A fitted model's guesses for real and hypothetical materials (not first-principles results).

KCsLiAs (R3m); ML-PBEsol; E_f: -0.4 eV per atom
Ga0.75In0.25P/Hg0.25Cd0.75S0.4375Se0.5625, (110) orientation, at the in-plane lattice constant of InP; ML-HSE06 with spin–orbit coupling (remark: this method failed a lab check); valence band offset of the first layer with respect to the second layer: 0.5 eV
NaZrNb3O10 (Pc); ML-HSE06; estimated bandgap energy: 4.2 eV
P63/mmc MnTe(10-10)/P6322 BaAl2O4(0001) heterointerface; ML-r2SCAN+rVV10 with HSE06 band edges; valence band offset of the film with respect to the substrate: 2.4 eV
a-Zr-Ta-Si-O (cation ratio Zr:Ta:Si = 49:36:15); ML-r2SCAN+rVV10 (remark: a learned potential made the glass); density: 5.9 g/cc
W3Te2S4 (C2/c); ML-PBEsol+U; high-frequency dielectric constant: 13
Ni2SnO5 (P2/c); ML-r2SCAN+U; estimated bandgap energy: 0.4 eV
ZnGaAs3 (Pnn2); ML-r2SCAN; rigidity modulus: 38 GPa